Estimated by a model fitted to DFT

Compound; Method; Remark; Work of separation [J/m²]
P-3m1 NiTe2(0001) on P63/mmc CrSb(10-10); ML-estimated r2SCAN+rVV10; -; 0.7
BaO(110) covered by AgMg(110); ML-estimated r2SCAN+rVV10; this method failed a lab check: a work of adhesion's change between two substrates; 1
I4/mcm Fe2B(211) grown on Pm-3m YbIn(100); ML-estimated r2SCAN+rVV10; -; 2.5
R-3m CuGaO2(01-12) grown on F-43m SiC(110); ML-estimated r2SCAN+rVV10; -; 2.1
Fd-3m LaPt2(111) on Ibam Ba2ZnAs2(010); ML-estimated r2SCAN+rVV10; this method failed a lab check: work of separation; 1.3
R-3m SmSI(0001) grown on R-3m KTbS2(0001); ML-estimated r2SCAN+rVV10; -; 0.2
R-3c GaF3(10-14) on Fm-3m Rb2TeCl6(100); ML-estimated r2SCAN+rVV10; -; 0.4
Fm-3m ZrN(100) on Cmcm YGe(010); ML-estimated r2SCAN+rVV10; -; 1.6
P63/mcm Zr5Al3C(10-10) grown on P63/mmc Mg(0001); ML-estimated r2SCAN+rVV10; -; 2.1
I4/mcm Ta2Ni(211) grown on P-4m2 InGaSb2(100) [zincblende (110)]; ML-estimated r2SCAN+rVV10; this method failed a lab check: work of separation; 2.6
F-43m YNiBi(110) on Fm-3m Mg2Ge(110); ML-estimated r2SCAN+rVV10; -; 1.9
Fm-3m LiI(110) grown on R-3m RbDyO2(10-14); ML-estimated r2SCAN+rVV10; -; 0.6